* CuMg2InS4 (copper magnesium indium sulfide) in Pmn2_1, substitutional zirconium on the magnesium site, Δμ at the growth limit of lowest defect ΔH_f: ML-r2SCAN with HSE06 band edges (remark: further charges may be stable) formation energy with Fermi level in mid gap 1.78 eV
* Se0.67Te0.19Ge0.14 glass: ML-r2SCAN+D3 (remark: a learned potential made the glass) estimated gap without tail states 1.41 eV
* a-(SiO2)0.713(Ta2O5)0.17(CaO)0.117: ML-r2SCAN+rVV10 (remark: a learned potential made the glass) Young's modulus 67 GPa
* junction between In0.125Ga0.875As0.25Sb0.75 and GaSb, (001) orientation, at the in-plane lattice constant of InAs: ML-HSE06 + spin-orbit coupling (remark: this method failed a lab check) electron barrier from the first layer into the second 0.34 eV